Estimates, from a fitted model

# ML-estimated Poisson's ratio
Si0.97Sn0.03, 0.23
GeC1.017B0.0188Si0.0002, 0.16
FO2Si3V2 (space group Fm-3m, cubic), 0.26
As3H8O11Tl3Zn, 0.31
AgBr2DyS, 0.32
Al3CaPt2, 0.29
Na2P3H27C8, 0.30
Al2Nd2NiO7, 0.27
Sn4H6C6Cu, 0.28
CNZnZr3, 0.24
Ho0.98Lu0.02, 0.23
ZrGe0.098Si0.882, 0.22
Ni0.99Pd0.01, 0.31
AgGaHg2S4, 0.36
Hg2K3, 0.31
B2Ni3O, 0.33
BaCuScSe3, 0.26
Ga0.04Al0.96Sb, 0.27
La0.49Ho2.51NbO7, 0.27
Ni3Ge4, 0.31
As3CdInK, 0.28
Hf2I3, 0.27
Ti0.95Hf0.05C0.98, 0.18
HfC0.882In0.098 (space group Fm-3m), 0.20
Mn2P8PtC9, 0.35
ordered Al0.5In0.5As, 0.28
Sr0.9In0.1, 0.29
W0.08Mo0.92C1.007, 0.21
Co0.96B0.04, 0.31
AsLuS4, 0.29
Eu2Ni9Si, 0.30
Cr3H2, 0.25